Properties predicted by machine learning for known or invented materials (not simulated directly).

Ti5Bi in P-62m; ML-r²SCAN+rVV10; estimated band gap: 0.0 eV
SrBi2SiSe6 in P1; ML-r²SCAN; electronic permittivity by r2SCAN: 9
Na2S in Fm-3m, Ni_Na; ML-HSE06 (remark: further charges may be stable); transition level above valence band (+1/0): 2.0 eV
Ni(100)/single-layer GaSe; ML-r²SCAN+rVV10 with HSE06 band edges (remark: this method failed a lab check); electron barrier: 0.9 eV
ordered Hf0.5Ti0.5Fe2O4Cl2 in Pc; ML-HSE06; estimated band gap: 3.1 eV
CaO2(001) [I4/mmm]/Co2MnGa(110) [Fm-3m] stack, lattice match 3; ML-r²SCAN+rVV10 (remark: this method failed a lab check); work of separation: 3.6 J/m²
Ba7Ni9As28Ir in P-62m; ML-r²SCAN; shear modulus: 38 GPa
AlAs0.0625Sb0.9375/InAs on InAs0.4375P0.5625(110); ML-HSE06 + spin-orbit coupling (remark: this method failed a lab check); hole barrier from the first layer into the second: 0.3 eV